Note: every value here is a machine-learned estimate of the named method's result; none was calculated or measured. Some random noise has been added.

Method: estimated r2SCAN; property: segregation energy (dopant energy at the best interface site minus that inside the semiconductor); structure: an interstitial Pt atom at the Nb/Si(110) interface (remark: an idealized interface); value: -3.0 eV.
For Sn substituting for Si where CrGe (FeSi type) meets Si(111) (remark: an idealized interface), the segregation energy (minimum dopant energy over interface sites minus its energy within the semiconductor) expected from estimated r2SCAN is -0.4 eV.
In this work, the segregation energy for substitutional As on the Si site placed at the Ti3Ir (relaxed from COD 1537950)-on-Si(110) interface (remark: an idealized interface) at the estimated r2SCAN level is about -0.8 eV.
The estimated r2SCAN number for the best-site segregation energy (interface minus semiconductor interior) of As on the Si sublattice in the interfacial region of YRh (relaxed from COD 2310893)/Si(001) (remark: an idealized interface) is -0.5 eV.
With estimated r2SCAN, the segregation energy per atom (most stable interface position minus a position inside the semiconductor) for W on Ge(001) with a single S atom replacing Ge at the interface (remark: an idealized interface) is about -2.8 eV.
Note on the Pt/Ge(111) heterointerface hosting a single Ta interstitial (remark: an idealized interface): interface segregation energy with estimated r2SCAN is -3.3 eV.
For a substitutional Te atom at an interface site in the Cr (bcc)/Si(001) stack (remark: an idealized interface), the estimated r2SCAN bulk-to-interface transfer energy (dopant energy at the best interface site minus that in the semiconductor) is -0.99 eV.
The estimated r2SCAN value of the dopant segregation energy (positive if the dopant prefers the semiconductor interior to every interface site) for a substitutional Se atom placed at the V3Si-on-Ge(110) interface (remark: an idealized interface) is -2.4 eV.
For a single Ga atom replacing Ge at the interface of Ge(110) with an overlayer of Ni3Si (remark: an idealized interface), the estimated r2SCAN best-site segregation energy is 0.3 eV.
For reference, the estimated r2SCAN segregation energy (final minus initial energy as the dopant leaves the semiconductor interior for the best interface site) for B at a site normally held by Si at the junction of ScSi and Si(111) (remark: an idealized interface) is -0.8 eV.
Within estimated r2SCAN, the segregation energy per atom (most stable interface position minus a position inside the semiconductor) for the Ta_i defect at the interface of WSi2 (MoSi2 type) on Si(001) (remark: an idealized interface) comes to -2.9 eV.
Estimated r2SCAN segregation energy (minimum dopant energy over interface sites minus its energy within the semiconductor) for the ScRh3/Si(001) heterointerface hosting a substitutional Se atom (remark: an idealized interface): -1.5 eV.
Checked the estimated r2SCAN segregation energy (dopant energy at the best interface site minus that inside the semiconductor) for one C atom in place of a host Si atom placed at the Li (bcc)-on-SiGe(110) interface (remark: an idealized interface) and got about -0.5 eV.
Our estimated r2SCAN estimate of the interface segregation energy (referenced to the dopant inside the semiconductor, negative if the best interface site attracts it) for an interstitial F atom sitting between the Mo3Ge (A15) film and the SiGe(110) surface (remark: an idealized interface) is -0.3 eV.
[estimated r2SCAN] The solute segregation energy (energy with the dopant at its preferred interface site less that with it in the semiconductor) for the Ga_Si substitutional defect where WB2 meets Si(111) (remark: an idealized interface) is -1.3 eV.
Here the best-site segregation energy (interface minus semiconductor interior) for a single Ni interstitial at the interface of Si(110) with an overlayer of Be (hcp) (remark: an idealized interface) is given by estimated r2SCAN as -1.6 eV.
Within estimated r2SCAN, the interface segregation energy for an interface between NiGe and Si(110) containing Bi substituting for Si (remark: an idealized interface) comes to -1.3 eV.
Note that the estimated r2SCAN segregation energy (final minus initial energy as the dopant leaves the semiconductor interior for the best interface site) for an extra Na atom between lattice sites at the boundary between SiGe(110) and a film of HfN (remark: an idealized interface) is -1.2 eV.
